These calculated values have been blurred a little, so none is exact.

Going by approximate HSE06 (Ansatz, on a learned potential's structure, mesh ang: 24), the E_seg per defect for the second structural variant of the Σ9(114) W boundary with Cl segregated to the spacious substitutional site should be -2.57 eV.
Here the E_seg per defect for a Σ3(111) grain boundary in Ir with F for its roomy atom, in a 2-fold cell is given by approximate r2SCAN as -1.47 eV.
Question: For a (10-11) grain boundary in Ru with S for its tight atom, what is the E_seg per defect in approximate LDA (Quantum ESPRESSO, on a learned potential's structure, grain ang: 13.5, mesh ang: 42, relaxed ang: 9)? Answer: -1.62 eV.
Approximate r2SCAN (VASP, on a learned potential's structure, cutoff ev: 450, mesh ang: 32, semicore: True) puts the E_seg per defect for the Σ17(530) GB of Mo with O inserted in cavity 2 at about -2.03 eV.
Approximate r2SCAN | a Σ11(113) grain boundary in Rh with S in hole 1 | E_seg per defect | -0.9 eV
The approximate r2SCAN (VASP, on a learned potential's structure, coarse mesh) data give the E_seg per defect for the Cu Σ11(113) GB in a 5× cell co-doped with C (interstitial site 1 plus loose substitutional site) and S (tight substitutional site) as -0.46 eV.
The E_seg per defect obtained with approximate r2SCAN for the P-doped Mo Σ5(310) GB (tight-site substitution) is -2.22 eV.
For a Σ13(134) grain boundary in Mo with its roomy atom taken out and its tight atom taken out, we find the approximate LDA (VASP, on a learned potential's structure, mesh ang: 32) E_seg per defect to be -2.44 eV.
Based on approximate r2SCAN, the E_seg per defect for the Mo Σ11(332) grain boundary substitutionally co-doped with O (loose site) and S (tight site) is estimated at -1.79 eV.
